Estimated by a model fitted to DFT

{"formula": "Y2O3", "sg": "Ia-3", "case": "P migration by the interstitial mechanism, bixbyite, charge -1", "xc": "ML-predicted r2SCAN", "migration barrier [eV]": 1.31}
{"formula": "4H-SiC", "sg": "P63mc", "case": "interstitial Co next to interstitial H", "xc": "ML-predicted HSE06", "E_bind (neutral pair from neutral constituents, isolated defects minus complex) [eV]": 2.56}
{"formula": "O2Ti", "sg": "I4_1/amd", "case": "Ti-vacancy-assisted migration of Ti-site Ni, anatase, q=+2", "xc": "ML-predicted HSE06", "migration barrier [eV]": 2.44}
{"formula": "rhombohedral AlLaO3", "sg": "R-3c", "case": "Zn-Ti pair (Zn_La–Ti_Al)", "xc": "surrogate HSE06", "E_bind (Ti_Al⁺¹ + Zn_La⁰ → (Ti_Al–Zn_La)⁺¹, isolated defects minus complex) [eV]": 0.28}
{"formula": "MgO", "sg": "Fm-3m", "case": "Mn on Mg's site next to a vacancy of Mg", "xc": "ML-estimated HSE06", "remark": "shallow levels aren't counted", "E(+2/+1) - E_VBM [eV]": 0.09}
{"formula": "wurtzite BeO", "sg": "P6_3mc", "case": "H-Si pair (H_i–Si_Be)", "xc": "estimated HSE06", "E_bind (Si_Be⁰ + H_i⁻¹ → (Si_Be–H_i)⁻¹, isolated defects minus complex) [eV]": 1.32}
{"formula": "ZrO2", "sg": "P42/nmc", "case": "Sn migration by the vacancy mechanism, tetragonal, on Zr's site, paired with a vacancy of Zr, charge -4", "xc": "ML-estimated r2SCAN", "migration barrier [eV]": 2.88}
{"formula": "zinc-blende AsGa", "sg": "F-43m", "case": "complex formed by an interstitial vanadium atom and Sc substituting for Ga", "xc": "ML-estimated HSE06", "remark": "shallow levels aren't counted", "E(+2/+1) - E_VBM [eV]": 0.4}
{"formula": "Rh", "sg": "Fm-3m", "case": "Rh-vacancy-assisted migration of Rh-site Re, fcc", "xc": "ML-predicted r2SCAN", "migration barrier [eV]": 2.03}
{"formula": "cubic diamond (C)", "case": "Be-Sn pair (Be_i–Sn_C)", "xc": "ML-HSE06", "E_bind (Sn_C⁰ + Be_i⁰ → (Sn_C–Be_i)⁰, isolated defects minus complex) [eV]": 0.38}
{"formula": "α-quartz O2Si", "sg": "P3_221", "case": "N-Hf pair (N_i–Hf_Si)", "xc": "ML-predicted HSE06", "remark": "shallow levels aren't counted", "E(+1/0) - E_VBM [eV]": 2.64}
{"formula": "tetragonal O3SrTi", "case": "H-S pair (H_i–S_O)", "xc": "surrogate HSE06", "E_bind (S_O⁺² + H_i⁺¹ → (S_O–H_i)⁺³, isolated defects minus complex) [eV]": 0.07}
{"formula": "diamond cubic Si", "sg": "Fd-3m", "case": "S-B pair (S_Si–B_Si)", "xc": "ML-HSE06", "remark": "shallow levels aren't counted", "E(+1/0) - E_VBM [eV]": 0.84}
{"formula": "O2Sn", "sg": "P4_2/mnm", "case": "migration of the N interstitial, rutile, q=+2", "xc": "ML-r2SCAN", "migration barrier [eV]": 1.05}
{"formula": "hexagonal La2O3", "sg": "P-3m1", "case": "Re on La's site next to interstitial Be", "xc": "ML-estimated HSE06", "remark": "shallow levels aren't counted", "E(+3/+2) - E_VBM [eV]": 3.38}
{"formula": "GaInO4Zn", "sg": "P2/m", "case": "Be-Si pair (Be_i–Si_Ga), ordered alloy structure", "xc": "ML-HSE06", "E_bind (Si_Ga⁺¹ + Be_i⁺² → (Si_Ga–Be_i)⁺³, isolated defects minus complex) [eV]": -0.57}
{"formula": "Si2N2O", "sg": "Cmc21", "case": "I on O's site next to Ti on Si's site", "xc": "surrogate HSE06", "E_bind (I_O⁻¹ + Ti_Si⁻² → (I_O–Ti_Si)⁻³, isolated defects minus complex) [eV]": 0.22}
{"formula": "alpha-Al2O3", "sg": "R-3c", "case": "Ge on Al's site next to Li on Al's site", "xc": "estimated HSE06", "remark": "shallow levels aren't counted", "E_CBM - E(+2/+1) [eV]": 7.72}
{"formula": "β-Ga2O3", "sg": "C2/m", "case": "Mn-W pair (Mn_i–W_Ga)", "xc": "ML-HSE06", "E_bind (neutral pair from neutral constituents, isolated defects minus complex) [eV]": 0.58}
{"formula": "GaN", "sg": "P6_3mc", "case": "migration of the Ru interstitial, wurtzite, q=+1", "xc": "surrogate r2SCAN", "migration barrier [eV]": 1.22}
{"formula": "HfO2", "sg": "Pca21", "case": "Lu on Hf's site next to interstitial Cr", "xc": "ML-HSE06", "E_bind (Fermi energy at mid-gap, isolated defects minus complex) [eV]": 0.55}
{"formula": "WSe2", "sg": "P63/mmc", "case": "La migration by the interstitial mechanism, bulk 2H, charge +3", "xc": "ML-predicted r2SCAN", "migration barrier [eV]": 1.6}
{"formula": "ordered Hf0.5Zr0.5O2", "sg": "Pc", "case": "Ta-Ta pair (Ta_Zr–Ta_Hf), ordered alloy structure", "xc": "surrogate HSE06", "E_bind (Ta_Hf⁰ + Ta_Zr⁰ → (Ta_Hf–Ta_Zr)⁰, isolated defects minus complex) [eV]": 0.37}
{"formula": "zinc-blende GaP", "case": "Re-O pair (Re_Ga–O_P)", "xc": "ML-HSE06", "remark": "shallow levels aren't counted", "E(0/-1) - E_VBM [eV]": 1.47}
{"formula": "O3Sc2", "sg": "Ia-3", "case": "migration of the Br interstitial, bixbyite, q=+3", "xc": "ML-predicted r2SCAN", "migration barrier [eV]": 1.86}
{"formula": "h-BN", "sg": "P63/mmc", "case": "Mg on B's site next to a vacancy of N", "xc": "estimated HSE06", "E_bind (Mg_B⁻¹ + V_N⁺¹ → (Mg_B–V_N)⁰, isolated defects minus complex) [eV]": 4.5}
{"formula": "TeZn", "sg": "F-43m", "case": "migration of the Nb interstitial, zinc-blende, q=0", "xc": "ML-estimated HSE06", "migration barrier [eV]": 1.33}
{"formula": "2H-AlN", "case": "Mn-As pair (Mn_Al–As_N)", "xc": "ML-predicted HSE06", "remark": "shallow levels aren't counted", "E(0/-1) - E_VBM [eV]": 3.01}
{"formula": "zinc-blende SiGe", "sg": "F-43m", "case": "As on Si's site next to S on Ge's site, an ordered alloy", "xc": "ML-estimated HSE06", "E_bind (neutral pair from neutral constituents, isolated defects minus complex) [eV]": 1.19}
{"formula": "beta-Si3N4", "sg": "P63/m", "case": "C on Si's site next to interstitial C", "xc": "ML-predicted HSE06", "remark": "shallow levels aren't counted", "E(-2/-4) - E_VBM [eV]": 5.19}
{"formula": "zinc-blende CdTe", "case": "Ni-P pair (Ni_i–P_Te)", "xc": "ML-HSE06", "E_bind (neutral pair from neutral constituents, isolated defects minus complex) [eV]": 1.18}
{"formula": "ZrSiO4", "sg": "I41/amd", "case": "Te on O's site next to interstitial Cu", "xc": "ML-HSE06", "remark": "shallow levels aren't counted", "E(+5/+4) - E_VBM [eV]": 0.22}